Estimated by a model fitted to DFT

## fluorite CaF2, Zn-on-Ca substitution immediately neighbouring the H interstitial
ML-HSE06 results
neutral-state association energy: 0.56 eV

## quartz (SiO2) (space group P3221), iron on the silicon site next to substitutional rhenium on the silicon sublattice
ML-predicted HSE06 results
binding energy (positive if they attract) (Fe_Si(0) + Re_Si(+1) → Fe_Si–Re_Si(+1)): 1.5 eV

## zircon (ZrSiO4), Hf on Zr's site next to a vacancy of O
ML-estimated HSE06 results
binding energy with pair and constituents neutral: 0.04 eV

## 2H-AlN, Cd on Al's site next to Li on Al's site
estimated HSE06 results
binding energy (positive if they attract) (Cd_Al(0) + Li_Al(0) → Cd_Al–Li_Al(0)): 0.53 eV